Machine-learning estimates, not calculations

Within surrogate r2SCAN+rVV10, C2/m TaAs2(20-1) on P6/mmm LaCu2(10-11) is found to have a work of separation per unit area of 2.5 J m⁻².